Estimates for ideal, clean interfaces

With surrogate r2SCAN+rVV10, we obtain for I4/mcm Mo5Si3(100) on P63/mmc Ru(10-11) an ideal work of separation of 5.06 J/m^2.
With surrogate r2SCAN+rVV10, we obtain for cubic PrMg (100) deposited on cubic GaAs (110) (remark: this method failed a lab check: work of separation) an ideal work of separation of 2.11 J/m^2.
With surrogate r2SCAN+rVV10, we obtain for orthorhombic FeB (001) deposited on hexagonal Zr (10-11) an ideal work of separation of 3.96 J/m^2.
Calculations on hexagonal Y5Ge3 (10-10) deposited on tetragonal BPO4 (100) with surrogate r2SCAN+rVV10 (remark: this method failed a lab check: work of separation) yield an ideal work of separation of 1.35 J/m^2.
With surrogate r2SCAN+rVV10, we obtain for cubic ThP (100) deposited on orthorhombic BeO2H2 (001) (remark: this method failed a lab check: work of separation) an ideal work of separation of 0.64 J/m^2.
With surrogate r2SCAN+rVV10, we obtain for Fm-3m Co2MnSi(110) on P4/mmm MnPt(110) an ideal work of separation of 3.82 J/m^2.
With surrogate r2SCAN+rVV10, we obtain for orthorhombic SrCaSi (001) deposited on cubic BAs (110) an ideal work of separation of 1.06 J/m^2.
With surrogate r2SCAN+rVV10, we obtain for cubic CaS (100) deposited on tetragonal Cu2ZnGeTe4 (001) an ideal work of separation of 0.53 J/m^2.
Calculations on C2 Ni5Ge3(100) on Fm-3m Ag(100) with surrogate r2SCAN+rVV10 yield an ideal work of separation of 2.34 J/m^2.
With surrogate r2SCAN+rVV10, we obtain for P42/nmc HfO2(100) on R-3m Sr3P2O8(01-12) an ideal work of separation of 1.94 J/m^2.
Calculations on cubic LaPb3 (100) deposited on trigonal CaMg2N2 (10-11) with surrogate r2SCAN+rVV10 (remark: this method failed a lab check: work of separation) yield an ideal work of separation of 0.97 J/m^2.
Calculations on cubic BaNbO3 (100) deposited on cubic Na2Te (110) with surrogate r2SCAN+rVV10 (remark: this method failed a lab check: work of separation) yield an ideal work of separation of 0.56 J/m^2.
With surrogate r2SCAN+rVV10, we obtain for cubic PbTe (110) deposited on cubic RuSi (110) an ideal work of separation of 1.53 J/m^2.
Calculations on cubic ZnGa2O4 (110) deposited on rhombohedral Ba3Nb2O8 (01-12) with surrogate r2SCAN+rVV10 yield an ideal work of separation of 1.47 J/m^2.
Calculations on the Al-terminated V2AlC (0001) (211 MAX structure)–Os (0001) interface with surrogate r2SCAN+rVV10 (remark: this method has passed no lab check, and failed one on pairs that react) yield an ideal work of separation of 4.65 J/m^2.
Calculations on orthorhombic ZrSi2 (001) deposited on rhombohedral Ba2NF (01-12) with surrogate r2SCAN+rVV10 (remark: this method failed a lab check: work of separation) yield an ideal work of separation of 0.53 J/m^2.